Estimates, from a fitted model

For each compound: ML-estimated total thermal conductivity [W/(m K)]; ML-estimated polycrystalline shear modulus [GPa]; ML-estimated characteristic Debye temperature [kelvins]; ML-estimated formation enthalpy [eV/atom]
O₁₂Y₃Yb₅ | 4.8, 68, 420, -3.9
CsKSe | 0.8, 6.7, 140, -1.3
Ti₃Pd₃Si₄ | 5.5, 86, 428, -0.8
Ba₁₁Mn₄S₁₂ | 1.2, 22.6, 226, -2.0
GaNbTe₃ | 1.5, 18.4, 174, -0.52
Cs₂Cu₂Ge₂Te₃Se₃ | 0.55, 11.4, 160, -0.57
Cd0.79Sr0.21F2 | 1.5, 30.4, 321, -2.8
Zr₀.₅Ti₀.₅MoSb | 6.6, 80, 353, -0.49
Na₂AlTlF₆ | 1.3, 24.1, 316, -3.1
SiAg3P7 | 1.6, 36.9, 326, -0.13
LiY₀.₉₄Lu₀.₀₆F₄ | 5.2, 35.3, 421, -4.1
Ni2Nb11Se8 | 2.5, 51, 283, -0.71
Li₂SrSnO₄ | 3.5, 50, 445, -2.4
Se₆N₂O₁₁ | 1.9, 14.5, 228, -0.66
LiZnF3 | 3.6, 38.7, 464, -2.9
Sb3Br4 | 0.61, 7.5, 134, -0.49
In2SiO5 | 6.0, 62, 464, -2.4
Ba3InSb3 | 0.77, 17.8, 173, -1.0
LiSe | 1.6, 16.2, 262, -1.0
I4̄2d LiSc₂AgSe₄ | 1.3, 21.7, 233, -1.5
Cr0.78CuSn1.22S4 | 1.2, 32.5, 295, -0.62
Cc KRbMoO₄ | 1.5, 11.3, 227, -2.2
I4/mmm Ba₃Cu₂Fe₂O₅Se₂ | 2.7, 38.6, 293, -1.9
Bi1.6Sc0.4S3 | 0.73, 22.2, 208, -0.66
Pd₄P₂Y | 9, 47.8, 272, -0.9
C2/m Pr₃Mg₂Sb₆ | 10, 32.1, 236, -0.9
PrAs₂Pd₂Pt | 8, 40.2, 229, -0.9
LiIn₃S₅ | 2.1, 25.2, 265, -0.9
Ga1.75In0.25O3 | 8, 74, 518, -2.2
Ho₃Al₅O₁₂ | 9, 112, 638, -3.7
YFe₁₀B₂ | 9, 77, 444, -0.16
Rb₂SnP₂ | 1.3, 9.8, 179, -0.49